We used a machine-learned model to estimate what the named method would give for every value below; these are not calculations or measurements. Some random noise has been added.

Q: What is the ML-DFT (r2SCAN) interface segregation energy (lowest-energy interface site minus semiconductor bulk site) for Zn at an interstitial site at the plane of contact between LaGe and Si(001) (remark: an idealized interface)? A: -1.97 eV.
Here the relaxed work of separation (impurity left on the energetically preferred surface) for a layer of Cd(0001) on a substrate of LaOBr(001) with 0.88 ML of Cl sandwiched between them (remark: this method failed a lab check: a work of adhesion's change between two substrates) is given by ML-r2SCAN+rVV10 as 0.2 J m⁻².
Q: What is the ML-hybrid DFT (HSE06) pair binding energy for neutral pair from neutral constituents (isolated defects minus complex) for the Zr–Co complex (Zr(i)–Co(i)) in cubic yttrium oxide? A: 1.86 eV.
The table lists the ML-hybrid DFT (HSE06) pair binding energy (isolated defects minus complex) for neutral defects for the (Ta_i + N_F) complex in fluorite calcium difluoride as 8.73 eV.
Property: work of separation (relaxed separated slabs minus the joined interface, per unit area, with the impurity on its preferred side); system: Ti₂N(111) covered first with 6.2 atoms/nm² of F and then with Cu(111) (remark: not checked against measurements); ML-DFT (r2SCAN) value: about 0.0 J m⁻².
Result for a single Pt interstitial at the plane of contact between amorphous Si₀.₆Ca₀.₄O₁.₁₆N₀.₂₉ and SiGe(001) (remark: an idealized interface; a learned potential made the glass), ML-DFT (r2SCAN) level, solute segregation energy (energy with the dopant at its preferred interface site less that with it in the semiconductor): -0.8 eV.
The value we adopt for the ML-hybrid DFT (HSE06) binding energy (positive if they attract) (between neutral defects) of the complex formed by a sulfur vacancy and an yttrium-on-tungsten substitution (V$_{S}$–Y$_{W}$) in 2H-tungsten disulfide is 1.02 eV.
Result for a film of RuAl(110) on baddeleyite-type HfO₂(111) with 4.1e14 Mg atoms per square centimetre at the interface (remark: not checked against measurements), ML-DFT (r2SCAN) level, separation energy per unit area (after relaxation, impurity kept on the side that minimizes the energy): 0.68 J m⁻².
This section concerns Zn(0001) on rutile-type SiO₂(100) with an amount of F equivalent to 0.40 ML between them (remark: not checked against measurements), whose relaxed interfacial work of separation in ML-DFT (r2SCAN) is 0.9 J m⁻².
